Q: What does ML-r²SCAN with HSE06's shift give for glassy Ge<sub>36</sub>As<sub>5</sub>Se<sub>59</sub> (remark: a learned potential made the glass; this method failed a lab check)?
A: The estimated Tauc band gap is 1.35 eV.

Q: What does ML-DFT (r2SCAN) give for Rh<sub>3</sub>AlSi<sub>4</sub> [R-3m]?
A: The bulk resistivity at room temperature is 18.7 uOhm cm.

Q: What does ML-DFT (r2SCAN) give for the (11-2) surface of CuCrTiO4 [P21/m]?
A: The surface energy per unit area is 0.96 J/m^2.

Q: What does ML-r²SCAN with HSE06 band edges give for V<sub>O</sub> in SrCa<sub>2</sub>Si<sub>3</sub>O<sub>9</sub> [P-1] (remark: further charges may be stable)?
A: The charge-state transition level (−/0) referenced to the VBM is 6.38 eV.

Q: What does ML-hybrid DFT (HSE06) give for Al<sub>2</sub>HfO<sub>5</sub> [P2/m]?
A: The estimated band-gap energy is 5.57 eV.

Task: estimate the ML-DFT (r2SCAN) result for H in Ti at 600 K.
Answer: intergranular segregation free energy 0.01 eV

Task: estimate the ML-DFT (r2SCAN) result for FrSr2Zn2F9 [R3m].
Answer: CBM effective mass 0.50 m_0

Task: estimate the ML-DFT (r2SCAN) result for YMgRh [Pnma].
Answer: estimated band-gap energy 0.00 eV

Q: What does ML-hybrid DFT (HSE06) give for NiGe(AsO<sub>3</sub>)<sub>2</sub> [R-3]?
A: The clamped-ion dielectric permittivity ε(∞) is 3.96.

Task: estimate the ML-r²SCAN+rVV10 result for ZrNCl monolayer on an AuIn<sub>2</sub>(111) electrode.
Answer: W<sub>ad</sub> (unrelaxed) 0.29 J/m^2

Q: What does ML-r²SCAN+rVV10 with HSE06 band edges give for tetragonal SrHBr(001) with a hexagonal Ru(0001) overlayer (remark: this method failed a lab check)?
A: The electron barrier height is 1.78 eV.

Q: What does ML-DFT (r2SCAN) give for Ru in dilute solid solution in yttrium [Fm-3m]?
A: The heat of solution ΔH<sub>sol</sub> from the pure element is 0.02 eV.

Task: estimate the ML-DFT (r2SCAN) result for Ti<sub>2</sub>TcAl [Cmcm].
Answer: estimated band-gap energy 0.00 eV

Q: What does ML-DFT (r2SCAN) give for amorphous As27Si30Te27Se16 (remark: a learned potential made the glass)?
A: The ε<sub>s</sub> is 11.0.

Q: What does an ML model of the study of a defect (r²SCAN, against HSE06's band edges) give for As<sub>P</sub> in chromium(III) phosphate [I4<sub>1</sub>/amd] (remark: further charges may be stable)?
A: The defect formation energy at mid-gap under the most favorable growth conditions is 1.28 eV.

Q: What does ML-r²SCAN+rVV10 give for Na<sub>2</sub>SrPbSn<sub>2</sub> [Ibam]?
A: The estimated band-gap energy is 0.00 eV.

Q: What does ML-hybrid DFT (HSE06) give for vanadium substituting for Zr in MgZrN<sub>2</sub> [R-3m] (remark: further charges may be stable)?
A: The charge-state transition level (−/0) referenced to the VBM is 1.20 eV.

Task: estimate the ML-hybrid DFT (HSE06) result for Gd<sub>3</sub>Lu<sub>13</sub>Al<sub>2</sub>SiO<sub>29</sub> [P-1].
Answer: clamped-ion dielectric permittivity ε(∞) 3.62

Q: What does ML-hybrid DFT (HSE06) give for F on O's site in Ag6Mo10O33 [P-1] (remark: further charges may be stable)?
A: The charge-state transition level (0/+) referenced to the VBM is 2.09 eV.

Task: estimate the ML-r²SCAN+rVV10 result for magnesium indium telluride [I-4] (at 300 K).
Answer: lattice contribution to thermal conductivity in the isotopically pure limit 3.09 W/mK

Task: estimate the ML model of a dielectric-dependent hybrid + SOC result for a La<sub>0.5</sub>Y<sub>0.5</sub>Al<sub>0.75</sub>In<sub>0.25</sub>O<sub>3</sub>/NaSbO<sub>3</sub> heterostructure on SrTiO<sub>3</sub>(001) (remark: this method failed a lab check).
Answer: conduction band offset ΔE<sub>c</sub> (positive if lower in La<sub>0.5</sub>Y<sub>0.5</sub>Al<sub>0.75</sub>In<sub>0.25</sub>O<sub>3</sub>) -4.04 eV

Q: What does ML-r²SCAN with hybrid band edges give for Al<sub>0.6</sub>Be<sub>0.4</sub>O<sub>1.3</sub>/Ge (remark: a learned potential made the glass; this method failed a lab check)?
A: The conduction band offset ΔE<sub>c</sub> (positive if lower in Ge) is 3.27 eV.

Q: What does ML-DFT (r2SCAN) give for diamond(111) with a MgCu<sub>2</sub> overlayer?
A: The interfacial energy γ is 3.39 J/m^2.

Task: estimate the ML-DFT (r2SCAN) result for the ZrTiO<sub>3</sub>(011) surface [Ibca].
Answer: ionization potential (IP) 3.20 eV

Q: What does ML-DFT (r2SCAN) give for YAgOTe [P4/nmm]?
A: The effective hole mass is 0.50 m_0.

Q: What does ML-r²SCAN+rVV10 with HSE06 band edges give for H<sub>i</sub> in Ag<sub>2</sub>In<sub>2</sub>SeS<sub>3</sub> [C2] (in the growth that favours it most) (remark: further charges may be stable)?
A: The defect formation energy with E<sub>F</sub> halfway between the VBM and CBM is 1.07 eV.

Task: estimate the ML-hybrid DFT (HSE06) result for the Rb<sub>3</sub>MnF<sub>7</sub>(100) surface [P4/mbm] (from the bulk band edges).
Answer: ionization potential (IP) 7.55 eV

Task: estimate the ML-DFT (r2SCAN) result for the (100) surface of Cu2ZnGe2O7 [P-421m] (from the bulk band edges).
Answer: ionization potential (IP) 7.12 eV

Q: What does ML-r²SCAN+rVV10 with HSE06 band edges give for Ni(001) on C(001) (diamond structure)?
A: The electron barrier height is 4.38 eV.

Q: What does ML-r²SCAN with hybrid band edges give for amorphous Al0.9Hf0.1O1.55 on monolayer MoS2 (remark: a learned potential made the glass; this method failed a lab check)?
A: The conduction band offset ΔE<sub>c</sub> (positive if lower in MoS<sub>2</sub>) is 2.29 eV.

Q: What does ML-r²SCAN+rVV10 give for Bi3SiS6 [Cmc21]?
A: The ΔH<sub>f</sub> is -0.44 eV atom⁻¹.

Task: estimate the ML-HSE06 + SOC result for In0.125Ga0.875P/Al0.625Ga0.375P on AlP(001) (remark: this method failed a lab check).
Answer: conduction band offset ΔE<sub>c</sub> (positive if lower in In<sub>0.125</sub>Ga<sub>0.875</sub>P) -0.35 eV